At the ML-DFT (r2SCAN) level, the (101) surface of SrCu2O3 (Cmmm) (from the bulk band edges) shows an E_vac − E_VBM of 4.37 eV. At the ML-DFT (r2SCAN) level, a dilute Zn solute in Ag (Fm-3m) shows a heat of solution ΔH_sol from the pure element of -0.06 eV.